A fitted model's guesses for known or invented materials:

## HfGa2O5 (Cmcm), (0 1 0) face, from the bulk band edges
ML-hybrid DFT (HSE06) results
ionisation energy: 8.90 eV

## K7Tl7Te4Ir4O38 (P-1)
ML-hybrid DFT (HSE06) results
ion-clamped dielectric constant: 4.61

## GeNbSe2 (Pm)
ML-DFT (r2SCAN) results
plasma frequency: 2.87 eV

## Sn(100) on La-ended La2SiO5(010) (X1 oxyorthosilicate structure)
ML-r²SCAN+rVV10 with HSE06 band edges results
electron barrier height: 2.42 eV

## Zn2TlNa3Si2Te8 (P222)
ML-DFT (r2SCAN) results
high-frequency dielectric constant ε_∞ (r2SCAN): 7.62

## yttrium (P6_3/mmc), Al as a dilute alloying solute
ML-DFT (r2SCAN) results
impurity solution energy relative to its pure element: -0.71 eV

## MoSi2(001) [I4/mmm] deposited on Rb2HgO2(001) [I4/mmm]
ML-r²SCAN+rVV10 with HSE06 band edges results
remark: this method failed a lab check
electron barrier height: 2.70 eV

## Te(10-10) [P3_121] on BaO2(001) [I4/mmm]
ML-r²SCAN+rVV10 with HSE06 band edges results
valence band discontinuity ΔE_v (positive if higher in Te): 1.27 eV

## Ba0.5Pb0.5Hf0.25Sn0.75O3/Sr0.5Pb0.5Sn0.75Ti0.25O3 interface on NdGaO3(001)
an ML model of a dielectric-dependent hybrid + spin-orbit coupling results
remark: this method failed a lab check
valence band discontinuity ΔE_v (positive if higher in Ba0.5Pb0.5Hf0.25Sn0.75O3): -0.39 eV

## ZnMg2CaF8 (Cmmm)
ML-DFT (r2SCAN) results
effective mass of a hole (m*_h): 6.0 m0

## V2MgO2F6 (C2)
ML-r²SCAN+U+rVV10 results
electron band mass: 8.1 m0

## C5H8N4O6 (P21)
ML-DFT (r2SCAN) results
bulk modulus B_0: 19.1 GPa

## Sr2Ge5N8 (C2/m), (100) surface
ML-DFT (r2SCAN) results
ionisation energy: 4.51 eV

## V3NaS6 (P-31m)
ML-DFT (r2SCAN) results
enthalpy of formation: -1.14 eV per atom

## AgInS2O8 (C2/m)
ML-DFT (r2SCAN) results
remark: without LO-TO splitting
top zone-centre optical mode: 1274 1/cm

## AlSiC2 (P-3m1)
ML-DFT (r2SCAN) results
predicted band-gap energy: 0.67 eV

## VTiMg2N4 (I-4m2)
ML-DFT (PBEsol) results
bulk resistivity at room temperature: 58 μΩ·cm

## a-Al0.53Mg0.29Si0.18O1.445
an ML model of a learned potential results
density (d): 2.76 g/cm3

## Ti7HfMg16O32 (C2)
ML-hybrid DFT (HSE06) results
ion-clamped dielectric constant: 3.55

## Ge2Bi2Te5 (P-3m1), neutral tellurium-site vacancy (V_Te), Te-rich
ML-r²SCAN+rVV10 results
ΔE_f: 1.64 eV

## SnSi4O9 (C2)
ML-DFT (r2SCAN) results
remark: without LO-TO splitting
top zone-centre optical mode: 1175 1/cm

## Rh (Fm-3m), dilute Pd solute
ML-DFT (r2SCAN) results
impurity solution energy relative to its pure element: 0.32 eV

## CaGeSnO5 (C2/c)
ML-DFT (r2SCAN) results
enthalpy of formation: -2.29 eV per atom

## CuIrZr4 (P2_1/m)
ML-PBEsol + spin-orbit coupling results
bulk resistivity at room temperature: 89 μΩ·cm

## 1L-PtTe2 contacted by Os(0001)
ML-r²SCAN+rVV10 with HSE06 band edges results
remark: this method failed a lab check
electron barrier height: 1.02 eV

## LaIn0.25Sc0.75O3/SrSnO3 interface on SrZr0.25Hf0.75O3(001)
an ML model of a dielectric-dependent hybrid + spin-orbit coupling results
remark: this method failed a lab check
valence band discontinuity ΔE_v (positive if higher in LaSc0.75In0.25O3): 0.60 eV

## K(110) [Im-3m]/SrSe(100) [Fm-3m] stack
ML-r²SCAN+rVV10 results
remark: this method failed a lab check
ideal work of separation (W_sep): 0.28 J/m2

## a-SiYAlOxNy (Si:Y:Al = 50:33:17, O:N = 94:6)
ML-DFT (r2SCAN) results
remark: a learned potential made the glass
energy of formation: -3.13 eV per atom

## 1L-PbI2 contacted by Pt3Sn(111)
ML-r²SCAN+rVV10 with HSE06 band edges results
remark: this method failed a lab check
electron barrier height: 0.56 eV

## ScTi6AlV2Sn4 (R3m)
ML-DFT (r2SCAN) results
enthalpy of formation: -0.41 eV per atom

## Ca4SbO6 (R-3c)
ML-DFT (r2SCAN) results
predicted band-gap energy: 0.00 eV

## amorphous Se48In23W22Sn7 oxide
ML-r²SCAN with HSE06's shift results
remark: a learned potential made the glass; this method failed a lab check
predicted optical band gap (Tauc): 4.14 eV